ML-r²SCAN gives BaScRhSi in P4/nmm a R at λ = 633 nm of 43.5 %.

ML-r²SCAN+rVV10 with HSE06 band edges predicts that monoclinic GdNbO4(110) deposited on cubic Cu3NbSe4(100) (remark: 4f levels left out) has a conduction-band edge of GdNbO4 above that of Cu3NbSe4 of 1.48 eV.

ML-r²SCAN predicts that orthorhombic Y15Mn2Ga4Pd3 in Pbam has a lowest Drude plasma frequency of 0.96 eV.

ML-r²SCAN+rVV10 gives a film of tetragonal Ba3In2O6(001) on orthorhombic Sr2Nb2O7(010) an interfacial dipole of -0.97 eV.